Surrogate-model predictions for real and hypothetical materials (not first-principles results)

At the ML-HSE06 on a learned potential's paths level, chlorine vacancy hopping in hexagonal Pr3UO6Cl3 (space group P63/m) (ion charge: 1, path: the easiest) shows a migration energy ΔE_m of 0.77 eV.
According to ML-HSE06 + SOC, the interface of InAlAs (In content 18.75%) with Cd0.125Mg0.875Se0.9375Te0.0625 on a (110) InP substrate (remark: this method failed a lab check) has a ΔE_c (Cd0.125Mg0.875Se0.9375Te0.0625 relative to In0.1875Al0.8125As) of -0.09 eV.
According to ML-HSE06, monoclinic TaScO4 (space group C2/c) has an electronic part of the relative permittivity (ε_el) of 4.50.
At the ML-HSE06 level, orthorhombic Sm2Mn2O7 (space group Ima2) (remark: 4f levels left out) shows a predicted VBM–CBM gap of 2.42 eV.
According to ML-r2SCAN with HSE06's shift, amorphous 63CaO·28ZrO2·9SrO (remark: a learned potential made the glass; this method failed a lab check) has a predicted Tauc optical gap of 4.99 eV.
At the ML-HSE06 level, fluorine substituting for sulfur in orthorhombic AgNiSbS3 (space group P212121) (remark: further charges may be stable) shows a donor level (+1/0) above E_v of 0.68 eV.
According to an ML model of a dielectric-dependent hybrid + SOC, the interface of β-(Al0.375Ga0.625)2O3 with β-AlIn0.5Ga0.5O3 on a (010) β-Sc2O3 substrate (remark: this method failed a lab check) has a ΔE_v (β-Al0.75Ga1.25O3 relative to β-AlIn0.5Ga0.5O3) of 0.02 eV.
According to ML-HSE06 + SOC, the interface of ZnMgS (Zn content 75%) with InGaAs (In content 6.25%) on a (110) GaAs substrate (remark: this method failed a lab check) has a ΔE_c (In0.0625Ga0.9375As relative to Zn0.75Mg0.25S) of -0.17 eV.
At the ML-r²SCAN level, the orthorhombic ZnSnAs2(011) surface (space group C222) shows a surface formation energy of 0.68 J/m2.
According to ML-r2SCAN+rVV10, Pbam Ca2SnO4(101) grown on I41/amd ThCl4(001) (remark: this method failed a lab check) has a separation work of 0.91 J/m2.
At the ML-HSE06 + SOC level, the interface of InAs with InAlAs (In content 43.75%) on a (110) GaAs substrate (remark: this method failed a lab check) shows a ΔE_v (InAs relative to In0.4375Al0.5625As) of 0.52 eV.
At the ML-r²SCAN level, CdZnSi2O6 (space group C2/c) shows a conduction-band effective mass of 0.41 m_e.
According to ML-r2SCAN+rVV10, monoclinic Li3Sr2PaSe6 (space group C2/m) has a predicted VBM–CBM gap of 1.85 eV.
At the ML-r²SCAN level, amorphous 49ZnO·32SnO2·13SiO2·6TeO2 (remark: a learned potential made the glass) shows a static dielectric constant ε_0 of 12.8.
According to ML-HSE06, NaHfS3 (space group C2/m) has a predicted VBM–CBM gap of 2.43 eV.
At the ML-r²SCAN level, the hexagonal LaY2Na3F12(10-10) surface (space group P-6) shows a surface formation energy of 0.61 J/m2.